Au3VO4 [P-3m1] | ML-r2SCAN | electronic dielectric permittivity ε_el (r2SCAN meta-GGA) 7.38
SnGeS3 [P21/c] | ML-r2SCAN and r2SCAN+rVV10 | electronic contribution to the dielectric constant 7.29
CsCdThAsSe2 [Cmcm, no. 63] | ML-r2SCAN | electronic dielectric permittivity ε_el (r2SCAN meta-GGA) 6.23
Ga9Al7O24 [P1, no. 1] | ML-r2SCAN and HSE06 | electronic contribution to the dielectric constant 3.28
HfPo3Se8 [R-3m, no. 166] | ML-HSE06 | electronic contribution to the dielectric constant 13.2
K4SrSi3O9 [Ama2] | ML-r2SCAN | electronic dielectric permittivity ε_el (r2SCAN meta-GGA) 2.51
Rb3SeS2 [Pbam, no. 55] | ML-r2SCAN | electronic dielectric permittivity ε_el (r2SCAN meta-GGA) 3.38
AgCd2AlO2S2 [Cm, no. 8] | ML-r2SCAN | electronic dielectric permittivity ε_el (r2SCAN meta-GGA) 5.21
Sn3Mo2O9 [P21/m, no. 11] | ML-HSE06 | electronic contribution to the dielectric constant 4.99
Li2SnF6 [P1] | ML-HSE06 | electronic contribution to the dielectric constant 2.05
Pd(AsO3)2 [P21/c] | ML-r2SCAN | electronic contribution to the dielectric constant 4.53
lutetium orthothiophosphate [P21/c, no. 14] | ML-r2SCAN and r2SCAN+rVV10 | electronic contribution to the dielectric constant 4.93
La2Ni2O5 [C2/c] | ML-PBEsol+U | electronic contribution to the dielectric constant 6.16
SrAgScGaO5 [C2] | ML-r2SCAN+U and HSE06 | electronic contribution to the dielectric constant 4.73
Ba5Sr6GeS14 [P21/m] | ML-HSE06 | electronic contribution to the dielectric constant 4.64
AlMoO4Cl [P1, no. 1] | ML-HSE06 | electronic contribution to the dielectric constant 2.95